ML estimates for real and hypothetical materials (not simulated directly).

ML-r²SCAN gives a dilute P impurity in face-centered cubic Mg a heat of solution ΔH_sol from the pure element of -0.66 eV. ML-r2SCAN+rVV10 predicts that the SnS2 (0001) [P-3m1]/ZrO2 (100) [Pca21] interface (remark: this method failed a lab check) has a work of interfacial separation of 0.37 J/m². ML-r²SCAN predicts that the neutral point defect V_Al in orthorhombic ordered Al0.75Ga2.25RuO6 (space group Amm2, orthorhombic) (Al-rich) has an E_f of 7.00 eV. ML-r²SCAN gives orthorhombic BaLa5Ga3 (space group Pnma, orthorhombic) a predicted energy band gap of 0.00 eV. ML-r²SCAN gives cubic Pd3Tl(111) (space group Pm-3m, cubic) a r2SCAN-calculated adsorption energy E_ads for NH2 of 0.29 eV. ML-r²SCAN gives RhIn on GaSb(001) an interface energy per unit area of 0.54 J/m². ML-r2SCAN+rVV10 predicts that 2L-AlS(SH) (remark: this method failed a lab check) has an interlayer separation energy of 0.452 J/m². ML-r2SCAN with HSE06 band edges predicts that MgPd on Ga2AsSb (001) (remark: this method failed a lab check) has an electron barrier height of 0.06 eV. ML-r²SCAN predicts that the (010) surface of ScAu5V2O12 (space group P21/m) has an E_vac − E_VBM of 6.39 eV. ML-r²SCAN predicts that triclinic GdRuO4 (space group P-1, triclinic) (at 300 K) has an isotopically pure κph of 4.3 W/mK. ML-r²SCAN predicts that NiPb deposited on amorphous SiO2 (remark: a learned potential made the glass; this method failed a lab check) has an eWF of 3.97 eV. ML-r2SCAN+rVV10 gives La2Ni2Al (space group Cmmm) a compression modulus of 71 GPa. ML-r2SCAN+rVV10 gives zinc silicon gallium oxide glass (Zn0.68Si0.16Ga0.16O1.24) (remark: a learned potential made the glass) a mass density of 4.83 g/cm3. ML-r2SCAN+rVV10 gives the RuB2 (110) [Pmmn]/ZrNi3 (10-10) [P63/mmc] interface (remark: this method failed a lab check) a work of interfacial separation of 4.41 J/m². ML-r²SCAN predicts that orthorhombic Cd6Ge8Pt29Au29 (space group Cmm2, orthorhombic) has a compression modulus of 170 GPa. ML-HSE06 + spin-orbit coupling gives Al0.4375Ga0.5625As0.9375Sb0.0625/In0.125Ga0.875As on GaAs(001) (remark: this method failed a lab check) a conduction-band edge of In0.125Ga0.875As above that of Al0.4375Ga0.5625As0.9375Sb0.0625 of -0.48 eV. ML-r2SCAN+rVV10 gives tetragonal Si12H36Cl2P4W (space group I-42m, tetragonal) a CBM effective mass of 2.8 m0. ML-r2SCAN+U gives monoclinic SrMnV2O7 (space group P21, monoclinic) a compression modulus of 66 GPa. ML-HSE06 + spin-orbit coupling gives GaAs0.75P0.25/AlAs0.125P0.875 on GaAs0.3125P0.6875(110) (remark: this method failed a lab check) a valence-band edge of GaAs0.75P0.25 above that of AlAs0.125P0.875 of 1.04 eV. ML-r2SCAN with HSE06's shift gives magnesium silicon boron aluminum oxide glass (Mg0.33Si0.33B0.27Al0.07O1.5) (remark: a learned potential made the glass; this method failed a lab check) a predicted Tauc optical gap of 6.44 eV. ML-r2SCAN+rVV10 with HSE06 band edges gives the Cr (110)/1L-GeS contact (remark: this method failed a lab check) an electron barrier height of 1.16 eV. ML-r2SCAN+rVV10 gives triclinic Be15NiO16 (space group P1, triclinic) a shear modulus μ of 141 GPa. ML-r2SCAN+rVV10 gives SbPO4 (space group P4/nmm) a predicted energy band gap of 4.13 eV. ML-r²SCAN gives Y4Lu3Zr2Nb3Ru12 (space group P3m1) a shear modulus μ of 74 GPa. ML-r2SCAN with HSE06 band edges predicts that LuSi on Ga2AsP (001) (remark: this method failed a lab check) has an electron barrier height of 0.80 eV. ML-r2SCANh gives monoclinic Be10Sn10Sb5As9N6 (space group Cm, monoclinic) an optical dielectric constant of 11.7. ML-r2SCAN+rVV10 gives trigonal Ga2ZrSe4 (space group P3m1, trigonal) (temperature: 300) an isotopically pure average lattice thermal conductivity at 300 K (r2SCAN, BTE) of 10.5 W/mK. ML-HSE06 + spin-orbit coupling predicts that Al0.9375Ga0.0625Sb/AlAs0.1875Sb0.8125 on InAs(001) (remark: this method failed a lab check) has a conduction-band edge of AlAs0.1875Sb0.8125 above that of Al0.9375Ga0.0625Sb of -0.07 eV. ML-HSE predicts that triclinic I12H10Br3N2Ac(1-11) (space group P-1, triclinic) (from the bulk band edges) has an E_vac − E_VBM of 6.36 eV. ML-r2SCAN+rVV10 gives the (001) surface of Ni2PtTe6 (space group C2/m) a work function of 4.83 eV. ML-HSE gives the point defect Sn_In in cubic InP (space group F-43m, cubic) (remark: further charges may be stable) a (+/0) charge transition level above the VBM of 1.41 eV. an ML model of the study of adsorption in HSE06+D4 (starting from r2SCAN's structures) predicts that the (121) surface of Se3Cu4Al4 (space group Immm) has a HSE06-D4 adsorption energy of CO of -0.76 eV.